Estimated by a model fitted to DFT

Q: What does surrogate r2SCAN+rVV10 give for P4132 Mo3Al2C(110) on P-62m Pt2Ge(10-10)?
A: The work per unit area to separate the interface into two free surfaces is 4.17 J/m^2.

Task: estimate the surrogate r2SCAN+rVV10 result for AgInS2(110)/ScF3(110).
Answer: work per unit area to separate the interface into two free surfaces 0.93 J/m^2

Task: estimate the surrogate r2SCAN+rVV10 result for I4/mmm Y2BiO2(001) on P4/nmm HfSiS(001).
Answer: work per unit area to separate the interface into two free surfaces 1.78 J/m^2

Task: estimate the surrogate r2SCAN+rVV10 result for Cu3Au(111) on TaB(101) (CrB structure) (remark: this method has passed no lab check, and failed one on pairs that react).
Answer: reversible work per unit area to separate the interface into two free surfaces 3.47 J/m^2

Q: What does surrogate r2SCAN+rVV10 give for a film of Ag(001) on rhombohedral perovskite-structured LaAlO3(10−10) (remark: this method failed a lab check: a work of adhesion's change between two substrates)?
A: The reversible work per unit area to separate the interface into two free surfaces is 0.75 J/m^2.

Q: What does surrogate r2SCAN+rVV10 give for Pnma TiSi(110) on Fm-3m Al(111)?
A: The work per unit area to separate the interface into two free surfaces is 2.31 J/m^2.

Q: What does surrogate r2SCAN+rVV10 give for Ag3Sn(001)/CoSi(100)?
A: The work per unit area to separate the interface into two free surfaces is 2.02 J/m^2.

Q: What does surrogate r2SCAN+rVV10 give for Ti5Se4(110)/ScTe(10-11)?
A: The work per unit area to separate the interface into two free surfaces is 0.93 J/m^2.

Q: What does surrogate r2SCAN+rVV10 give for Ta2B(101)/Pd(111)?
A: The work per unit area to separate the interface into two free surfaces is 5.03 J/m^2.

Q: What does surrogate r2SCAN+rVV10 give for Ni2Si(100)/YH2(111)?
A: The work per unit area to separate the interface into two free surfaces is 2.54 J/m^2.

Task: estimate the surrogate r2SCAN+rVV10 result for BaNbO3(100)/SrTl(111).
Answer: work per unit area to separate the interface into two free surfaces 1.64 J/m^2

Task: estimate the surrogate r2SCAN+rVV10 result for Ti2C(100)/TaN(11-20) (P-62m).
Answer: work per unit area to separate the interface into two free surfaces 3.15 J/m^2

Q: What does surrogate r2SCAN+rVV10 give for LaH2(111)/RbErS2(0001) (remark: this method failed a lab check: work of separation)?
A: The work per unit area to separate the interface into two free surfaces is 0.2 J/m^2.

Task: estimate the surrogate r2SCAN+rVV10 result for ZrMo2(110)/LaTaO4(100) (remark: this method failed a lab check: work of separation).
Answer: work per unit area to separate the interface into two free surfaces 2 J/m^2

Q: What does surrogate r2SCAN+rVV10 give for Li(100)/ZrOS(100) (remark: this method failed a lab check: work of separation)?
A: The work per unit area to separate the interface into two free surfaces is 2.06 J/m^2.

Task: estimate the surrogate r2SCAN+rVV10 result for MnPt(001)/NbRh3(110).
Answer: work per unit area to separate the interface into two free surfaces 4.83 J/m^2